Surrogate-model predictions

When FeAl3Si2(100) covered by Ag3Sn(001) is calculated with estimated r²SCAN+rVV10, the interface separation energy is 1.8 J/m2.

We ran estimated r²SCAN+rVV10 on Be(10-11) covered by MoB(001) and found that its interface separation energy is 4.6 J/m2.

We ran estimated r²SCAN+rVV10 on BaAl2O4(0001) covered by CdAs2(100) and found that its interface separation energy is 0.8 J/m2.

We ran estimated r²SCAN+rVV10 on I4/mmm MoSi2(001) on Pm-3m YZn(100) and found that its interface separation energy is 3.7 J/m2.

When In2Ge2O7(111) covered by TiB2(0001) is calculated with estimated r²SCAN+rVV10 (remark: this method failed a lab check: work of separation), the interface separation energy is 4.4 J/m2.

When NaYS2(0001) covered by Ru(0001) is calculated with estimated r²SCAN+rVV10 (remark: this method failed a lab check: work of separation), the interface separation energy is 0.5 J/m2.

We ran estimated r²SCAN+rVV10 on ScCl3(0001) covered by TiSi(001) (remark: this method failed a lab check: work of separation) and found that its interface separation energy is 0.4 J/m2.

We ran estimated r²SCAN+rVV10 on Pa-3 PdAs2(111) on P3112 V6C5(0001) and found that its interface separation energy is 3.1 J/m2.

We ran estimated r²SCAN+rVV10 on In(101) covered by MnGa(001) and found that its interface separation energy is 2.4 J/m2.

When PdSe2(001) covered by Co2MnSi(110) is calculated with estimated r²SCAN+rVV10 (remark: this method failed a lab check: work of separation), the interface separation energy is 1.7 J/m2.

When ThOTe(001) covered by SrSi6N8(100) is calculated with estimated r²SCAN+rVV10, the interface separation energy is 0.5 J/m2.

We ran estimated r²SCAN+rVV10 on tetragonal YSi2(001) covered by LaPt2(111) and found that its interface separation energy is 2.9 J/m2.